Estimates from a network trained on simulations for possibly hypothetical materials (not calculations)

[ML-DFT (r2SCAN)] NiPd5Cu4 (P4/mmm): bulk modulus = 177 GPa
[ML-r²SCAN+D4] SnI2Cl2 (F-43m): bulk modulus = 8 GPa
[ML-DFT (r2SCAN)] Mg4Au3Zn (P4/mmm): bulk modulus = 81 GPa
[ML-DFT (r2SCAN)] Ba18La2Al5Ag7Au15 (I-4c2): bulk modulus = 34 GPa